Subject: RhMo₃ ML-estimated formation enthalpy per atom
Hi, the value is 0.19 eV/at.. Subject: MnSiP₂ ML-estimated band gap
Hi, the value is 0.80 eV. Subject: Na2CaSe8S2 ML-estimated refractive index n
Hi, the value is 2.39. Subject: Yb₀.₂Ti₀.₈O₂ ML-estimated band gap
Hi, the value is 4.80 eV. Subject: OCl ML-estimated band gap
Hi, the value is 5.96 eV. Subject: In₃I₂C₁₆O₂₁ ML-estimated Debye temperature
Hi, the value is 229 K. Subject: AgAl0.99Ga0.01Te2 (I-42d) ML-estimated a-axis lattice constant
Hi, the value is 6.292 Å. Subject: SrCsPO₄ ML-estimated bulk modulus K
Hi, the value is 46.9 GPa.